Formula & Space group & Method & Result \\
\hline
In$_2$Li$_2$S$_6$Si & No. 9 & ML-r²SCAN & frequency of the strongest IR mode 496 cm-1 \\
Al$_{10}$MgW$_4$ & No. 139 & ML-r²SCAN & ρλ 36.2 ×10⁻¹⁶ Ω m² \\
CeO$_7$Sr$_2$Ti$_2$ & No. 82 & ML-r2SCAN+U & imaginary dielectric function ε$_2$ (interband only) at 1.5 eV 1.23 \\
CeTi3O8 & P-1 & ML-r²SCAN & electronic contribution to the polarizability 20.9 Å³ per formula unit \\